# Predictions of a model fitted to DFT for materials that may not exist

crystal & symmetry & case & theory & remark & result \\
\hline
As$_2$MgSi & Fd$\bar{3}$m & $\mathrm{Mg_{Si}}$, growth conditions giving the lowest defect formation energy & ML-r2SCAN+rVV10 with HSE06 band edges & further charges may be stable & defect formation enthalpy with the Fermi energy at midgap 0.88 eV \\
As$_3$Mg$_2$PSi$_2$ & C2 & $\mathrm{Al_{Si}}$ & an ML model of the study of a defect (r2SCAN, against HSE06's band edges) & further charges may be stable & defect formation energy for a midgap Fermi level, minimized over the allowed atomic chemical potentials 0.49 eV \\
La$_2$Se$_3$ & C2/m & $\mathrm{Se_{La}}$, growth conditions giving the lowest defect formation energy & ML-r2SCAN+rVV10 with HSE06 band edges & further charges may be stable & defect formation enthalpy with the Fermi energy at midgap 1.74 eV \\
Pb5ZrTi4O15 & Cmm2 & O vacancy, in the growth that favours it most & ML-r2SCAN with HSE06 band edges & further charges may be stable & defect formation enthalpy with the Fermi energy at midgap 1.06 eV \\
BiMnO$_5$V & P$\bar{1}$ & $\mathrm{F_{O}}$, growth conditions giving the lowest defect formation energy & ML-r2SCAN with HSE06 band edges & further charges may be stable & defect formation enthalpy with the Fermi energy at midgap 0.39 eV \\
Ca$_2$O$_8$Ti$_3$ & C2/m & $\mathrm{Fe_{Ti}}$, growth conditions giving the lowest defect formation energy & ML-r2SCAN with HSE06 band edges & further charges may be stable & defect formation enthalpy with the Fermi energy at midgap 0.59 eV \\
AuNa$_2$Sb & Cmcm & $\mathrm{Pt_{Au}}$, growth conditions giving the lowest defect formation energy & ML-r2SCAN+rVV10 with HSE06 band edges & further charges may be stable & defect formation enthalpy with the Fermi energy at midgap 0.86 eV \\
Al$_2$GeSe & I$\bar{4}$2d & $\mathrm{Si_{Al}}$, growth conditions giving the lowest defect formation energy & ML-r2SCAN with HSE06 band edges & further charges may be stable & defect formation enthalpy with the Fermi energy at midgap 1.25 eV \\
S$_3$Sc$_2$ & Fddd & $\mathrm{Ca_{Sc}}$ & an ML model of the study of a defect (r2SCAN, against HSE06's band edges) & further charges may be stable & defect formation energy for a midgap Fermi level, minimized over the allowed atomic chemical potentials 0.73 eV \\
Bi$_4$Ge$_3$In$_{12}$S$_6$Sb$_6$Te$_3$ & P1 & $\mathrm{F_{Te}}$, growth conditions giving the lowest defect formation energy & ML-r2SCAN with HSE06 band edges & further charges may be stable & defect formation enthalpy with the Fermi energy at midgap 0.94 eV \\
Sr2P6O17 & P21 & Li on Sr's site, in the growth that favours it most & ML-r2SCAN with HSE06 band edges & further charges may be stable & defect formation enthalpy with the Fermi energy at midgap -0.14 eV \\
Cu$_2$Ga$_2$STe$_3$ & C2 & $\mathrm{Mg_{Cu}}$, growth conditions giving the lowest defect formation energy & ML-r2SCAN+rVV10 with HSE06 band edges & further charges may be stable & defect formation enthalpy with the Fermi energy at midgap 1.11 eV \\